Machine-learning estimates, not calculations

{"compound": "SiC", "space_group": "F-43m", "system": "vanadium migration by the vacancy mechanism, 3C, on C's site, paired with a vacancy of C, charge -1", "method": "surrogate r²SCAN", "migration barrier [eV]": 4.82}
{"compound": "NiSi", "space_group": "Pnma", "system": "vacancy-assisted Zn on Si sites (with V_Si), orthorhombic", "method": "ML-predicted r2SCAN", "migration enthalpy [eV]": 1.75}
{"compound": "ZrO2", "space_group": "P21/c", "system": "Al interstitial, q = +3, monoclinic", "method": "ML-predicted r2SCAN", "migration enthalpy [eV]": 2.26}
{"compound": "Ga2O3", "space_group": "C2/m", "system": "N migration by the interstitial mechanism, β-phase, charge 0", "method": "ML-predicted HSE06", "activation energy for migration [eV]": 1.31}
{"compound": "anatase TiO2", "system": "Ba_int, q = +2", "method": "surrogate HSE06", "diffusion barrier [eV]": 1}
{"compound": "ZnO", "space_group": "P63mc", "system": "Si hopping via vacancies, wurtzite, on Zn's site, paired with a vacancy of Zn, charge -2", "method": "surrogate r2SCAN", "migration barrier [eV]": 1.7}
{"compound": "C", "space_group": "Fd-3m", "system": "Sb migration by the interstitial mechanism, diamond-cubic, charge +3", "method": "ML-estimated r2SCAN", "long-range migration barrier [eV]": 5.54}